ML-DFT-r2SCAN predicts that ZrTa3Ti4Pt24 (space group P-6m2) has a formation enthalpy with spin-orbit coupling of -0.86 eV/atom.
ML-r2SCAN+rVV10 predicts that Ir3Se4 (space group Cmmm) has a formation enthalpy with spin-orbit coupling of -0.19 eV/atom.
ML-DFT-r2SCAN predicts that Zn$_3$AgNi$_2$CaHf$_2$ (space group Amm2, no. 38) has a formation enthalpy with spin-orbit coupling of -0.27 eV/atom.
ML-DFT-r2SCAN predicts that ThPd$_2$Se$_2$ (space group P-3m1, no. 164) has a formation enthalpy with spin-orbit coupling of -1.15 eV/atom.
ML-DFT-r2SCAN predicts that PaAlCaO$_5$ (space group P2$_1$/c, no. 14) has a formation enthalpy with spin-orbit coupling of -3.56 eV/atom.
ML-DFT-r2SCAN gives Ba$_2$GePd$_4$Au (space group P1, no. 1) a formation enthalpy with spin-orbit coupling of -0.64 eV/atom.
ML-DFT-r2SCAN gives Hf2NiTe3Al2 (space group P3m1) a formation enthalpy with spin-orbit coupling of -0.60 eV/atom.
ML-DFT-r2SCAN gives Au$_4$U$_2$As$_5$ (space group I4/mmm, no. 139) a formation enthalpy with spin-orbit coupling of -0.41 eV/atom.